| Formula | Theory | Remark | Result |
|---|---|---|---|
| interface between crystalline Hf3ZrN4 and HfO2, with 2 O/nm² at the interface | ML-r2SCAN meta-GGA | a learned potential made the glass; this method failed a lab check | effective work function 3.6 eV |
| YIn3/4H-SiC (000-1) contact | ML-r2SCAN meta-GGA | - | interface energy 1.5 J/m² |